Machine-learning estimates, not calculations

Q: What does surrogate r²SCAN+rVV10 give for Pm-3m TmTl(111) on P-6m2 WN(0001)?
A: The work per unit area to separate the interface into two free surfaces is 3.95 J m-2.

Task: estimate the surrogate r²SCAN+rVV10 result for Cd (0001) on top of Li2O (110) (remark: this method failed a lab check: a work of adhesion's change between two substrates).
Answer: reversible work per unit area to separate the interface into two free surfaces 0.74 J m-2